compound; symmetry; system; theory; remark; formation energy (EF = Eg/2) [eV]
germanium(IV) fluoride; I4/mmm, tetragonal; antimony substitutional on germanium, at the allowed chemical potentials that minimize its formation energy; ML-r2SCAN+rVV10 with HSE06 band edges; further charges may be stable; 0.13